{"formula": "C9H17TiO3", "sg": "P21", "xc": "ML-r2SCAN+rVV10", "conduction-band effective mass [m₀]": 28}